R-3m MgCN2(01-12) on I4/mcm Ir3Si(001) by ML-r2SCAN+rVV10 (remark: this method failed a lab check) → interfacial work of separation 1.19 J/m^2
BaPd(010)/ZnSb$_{2}$O$_{6}$(101) junction by ML-r2SCAN+rVV10 (remark: this method failed a lab check) → interfacial work of separation 2.22 J/m^2
ScF$_{3}$(110)/B(01$\bar{1}$2) junction by ML-r2SCAN+rVV10 (remark: this method failed a lab check) → interfacial work of separation 1.50 J/m^2
P63/mmc Hf(0001) on C2/m ZnV2O6(10-1) by ML-r2SCAN+rVV10 (remark: this method failed a lab check) → interfacial work of separation 4.15 J/m^2
ScPt$_{3}$(100)/CaIn$_{2}$P$_{2}$(0001) junction by ML-r2SCAN+rVV10 (remark: this method failed a lab check) → interfacial work of separation 3.00 J/m^2
P4/nmm SrTiN2(001) on F-43m GaP(100) by ML-r2SCAN+rVV10 (remark: this method failed a lab check) → interfacial work of separation 1.32 J/m^2
Rh(111)/SrSe(100) junction by ML-r2SCAN+rVV10 (remark: this method failed a lab check) → interfacial work of separation 1.35 J/m^2
Cu$_{2}$ZnSiS$_{4}$(010)/NbRu(110) junction by ML-r2SCAN+rVV10 (remark: this method failed a lab check) → interfacial work of separation 2.21 J/m^2
Zn$_{2}$V$_{2}$O$_{7}$(021)/CuInSe$_{2}$(110) junction by ML-r2SCAN+rVV10 (remark: this method failed a lab check) → interfacial work of separation 0.60 J/m^2
LaOF(001)/SiSe$_{2}$(010) junction by ML-r2SCAN+rVV10 (remark: this method failed a lab check) → interfacial work of separation 0.32 J/m^2
Fd-3m TiW(111) [bcc (111)] on Fm-3m CdF2(111) by ML-r2SCAN+rVV10 (remark: this method failed a lab check) → interfacial work of separation 2.27 J/m^2
Cd$_{2}$GeAs$_{4}$(001)/MoSe$_{2}$(0001) junction by ML-r2SCAN+rVV10 (remark: this method failed a lab check) → interfacial work of separation 0.28 J/m^2
Sr$_{3}$SnO(100)/TiS$_{2}$(0001) junction by ML-r2SCAN+rVV10 (remark: this method failed a lab check) → interfacial work of separation 1.77 J/m^2
I4/mcm CuAl2(211) on P63/mmc GaS(0001) by ML-r2SCAN+rVV10 (remark: this method failed a lab check) → interfacial work of separation 0.30 J/m^2
Zr$_{3}$Al$_{3}$C$_{5}$(0001)/SiC(110) [F$\bar{4}$3m] junction, coincidence cell 3 by ML-r2SCAN+rVV10 (remark: this method failed a lab check) → interfacial work of separation 3.09 J/m^2
Pna21 ZnCl2(010) on P42/mnm ZnF2(100) by ML-r2SCAN+rVV10 (remark: this method failed a lab check) → interfacial work of separation 0.77 J/m^2
BaF$_{2}$(110)/SrY$_{2}$O$_{4}$(001) junction by ML-r2SCAN+rVV10 (remark: this method failed a lab check) → interfacial work of separation 0.81 J/m^2
B$_{6}$P(01$\bar{1}$2)/PbTe(100) junction by ML-r2SCAN+rVV10 (remark: this method failed a lab check) → interfacial work of separation 1.51 J/m^2
cubic CdS(110)/CoPt(100) junction by ML-r2SCAN+rVV10 (remark: this method failed a lab check) → interfacial work of separation 1.99 J/m^2
ThN(100)/BiAlO$_{3}$(11$\bar{2}$0) junction by ML-r2SCAN+rVV10 (remark: this method failed a lab check) → interfacial work of separation 3.00 J/m^2
Fddd SrN6(011) on Fm-3m Li2S(111) by ML-r2SCAN+rVV10 (remark: this method failed a lab check) → interfacial work of separation 0.33 J/m^2
P63mc BeO(11-20) on P63/mmc YSF(10-10), fit 2 by ML-r2SCAN+rVV10 (remark: this method failed a lab check) → interfacial work of separation 0.53 J/m^2
Ba$_{2}$ZrO$_{4}$(001)/TiN(100) junction by ML-r2SCAN+rVV10 (remark: this method failed a lab check) → interfacial work of separation 0.96 J/m^2
Mg$_{2}$Ge(110)/monoclinic BiVO$_{4}$(010) junction by ML-r2SCAN+rVV10 (remark: this method failed a lab check) → interfacial work of separation 1.36 J/m^2
Fdd2 Ba3P4(010) on R3c BiFeO3(11-20) by ML-r2SCAN+rVV10 (remark: this method failed a lab check) → interfacial work of separation 1.32 J/m^2
TiAl$_{3}$(112)/MgTe(11$\bar{2}$0) junction by ML-r2SCAN+rVV10 (remark: this method failed a lab check) → interfacial work of separation 0.87 J/m^2
Pm-3m CsPbCl3(100) on Fm-3m SrO(100) by ML-r2SCAN+rVV10 (remark: this method failed a lab check) → interfacial work of separation 0.62 J/m^2
MoB$_{2}$(10$\bar{1}$4)/Ti$_{3}$InN(100) junction by ML-r2SCAN+rVV10 (remark: this method failed a lab check) → interfacial work of separation 4.18 J/m^2
Pnma YAlO3(001) on P2/c YTaO4(001) by ML-r2SCAN+rVV10 (remark: this method failed a lab check) → interfacial work of separation 2.40 J/m^2
tetragonal ZrO$_{2}$(101)/trigonal ZnCl$_{2}$(0001) junction by ML-r2SCAN+rVV10 (remark: this method failed a lab check) → interfacial work of separation 0.32 J/m^2
VB$_{2}$(10$\bar{1}$1)/Sb$_{2}$Se$_{3}$(100) junction, coincidence cell 2 by ML-r2SCAN+rVV10 (remark: this method failed a lab check) → interfacial work of separation 0.76 J/m^2
CsCl(100)/SrCO$_{3}$(001) junction by ML-r2SCAN+rVV10 (remark: this method failed a lab check) → interfacial work of separation 0.47 J/m^2